Machine-learning estimates, not calculations

HfZrO4 in Pc, vacancy of Hf next to interstitial O, an ordered alloy by ML-estimated HSE (remark: shallow levels aren't counted) → (0/-1) defect level above the top of the valence band 1.83 eV
2H-MoS2 in P63/mmc, Na on Mo's site next to interstitial Co by ML-HSE → E_b for E_F at midgap (positive if bound) 1.43 eV
corundum (Al2O3), defect pair of As substituting for Al and N at an interstitial site by estimated HSE (remark: shallow levels aren't counted) → (-1/-3) defect level above the top of the valence band 6.56 eV
cubic Sc2O3 in Ia-3, Si on O's site next to interstitial Li by ML-predicted HSE → E_b for E_F at the CBM (positive if bound) 0.63 eV
zinc-blende ZnSe in F-43m, La on Zn's site next to a vacancy of Zn by surrogate HSE → E_b for E_F at midgap (positive if bound) 1.04 eV
Si3N4 in P63/m, hexagonal, diffusion of interstitial C, β-phase, charge state +2 by ML-estimated r²SCAN → migration barrier 1.04 eV
diamond cubic Si in Fd-3m, cubic, Li–vacancy pair by ML-predicted HSE → E_b for Li(Si) (q = 0) + V(Si) (q = 0) ⇌ (Li(Si)-V(Si)) (q = 0) (positive if bound) 2.48 eV
rhombohedral perovskite AlLaO3, defect pair of Cr at an interstitial site and H at an interstitial site by ML-estimated HSE (remark: shallow levels aren't counted) → (+4/+3) defect level above the top of the valence band 1.58 eV
monoclinic ZrO2 in P21/c, La on Zr's site next to interstitial Co by ML-estimated HSE → E_b for La(Zr) (q = 0) + Co(i) (q = +3) ⇌ (La(Zr)-Co(i)) (q = +3) (positive if bound) 0.47 eV
ordered Si0.5Ge0.5 in F-43m, cubic, diffusion of interstitial I, ordered zinc-blende, charge state -1 by ML-predicted r²SCAN → migration barrier 1.42 eV
anatase TiO2 in I41/amd, tetragonal, defect pair of Mo substituting for Ti and Te substituting for O by ML-predicted HSE (remark: shallow levels aren't counted) → (+6/+4) defect level below the bottom of the conduction band 2.25 eV
sphalerite-type CdTe, defect pair of Ga substituting for Cd and Cr at an interstitial site by estimated HSE (remark: shallow levels aren't counted) → (+3/+2) defect level above the top of the valence band 0.04 eV
GaSb in F-43m, cubic, V(Ga)-mediated Ge(Ga) diffusion, zinc-blende, charge state 0 by ML-predicted r²SCAN → migration barrier 1.59 eV
zinc blende GaAs, defect pair of H at an interstitial site and K at an interstitial site by ML-estimated HSE → E_b for H(i) (q = +1) + K(i) (q = +1) ⇌ (H(i)-K(i)) (q = +2) (positive if bound) -0.13 eV
TaLiO3 in R3c, rhombohedral, diffusion of interstitial Sn, rhombohedral, charge state +4 by ML-HSE → migration barrier 3.22 eV
sinoite (Si2N2O), defect pair of C substituting for N and Cr at an interstitial site by ML-estimated HSE → E_b for C(N) (q = -1) + Cr(i) (q = +1) ⇌ (C(N)-Cr(i)) (q = 0) (positive if bound) 1.67 eV